A fitted model's guesses for materials that may not exist

[ML-r2SCAN+rVV10] Ni3Ag2Au4 (space group P-3m1, No. 164): estimated band gap = 0.00 eV
[ML-r2SCAN+rVV10] KCuFe2S4 (space group Cc, No. 9): estimated band gap = 0.75 eV
[ML-r²SCAN] Na3Zn6Ag9Sb2F29 (space group Im-3, No. 204): estimated band gap = 0.00 eV
[ML-r²SCAN] Dy4S3Br (space group P63/mmc) (remark: 4f levels left out): estimated band gap = 0.00 eV